All results below come from a machine-learned surrogate that estimates what the named method would give; none is a calculation or measurement. Some random noise has been added.

We consider a defect pair in SiGe with a single Bi atom replacing Ge next to the Bi_Ge substitutional defect, for which the ML-predicted HSE06 neutral-pair binding energy (positive when the pair is more stable than its separate neutral parts) is 0.2 eV.
Using ML-predicted HSE06, we find that the binding energy (neutral pair relative to its separate neutral parts, positive if bound) for Ta occupying one Si site next to one Pt atom in place of a host Si atom in SiGe, ordered as zinc blende (the real alloy is random) is about 1.5 eV.
Based on ML-predicted HSE06, the sequential binding energy (energy with which the preformed neutral cluster holds one further neutral interstitial) for the vacancy-dopant cluster Al3V in silicon after capturing Sc at an interstitial site is estimated at 1.84 eV.
For the stepwise interstitial binding energy for the Mo_i defect trapped by a vacancy decorated with four Sb on adjacent substitutional sites in silicon (remark: all defects neutral), the ML-predicted HSE06 value is 1.20 eV.
